Estimates, from a fitted model

For each compound: ML-estimated atomic volume [Å³]; ML-estimated formation enthalpy [eV/atom]
Th5Ge4: 25.9 -0.84
Pu₃Sb₂₂: 28.4 -0.28
RbUTaS₆: 25.8 -1.35
Cs₂UNi₃Se₆: 26.6 -0.98
RbUAs₂O₉: 16.24 -2.18
U₂Al₁₉Rh₆: 16.06 -0.66
U₂TiSe₆: 23.0 -1.39
SrUS₂O₈: 13.90 -2.41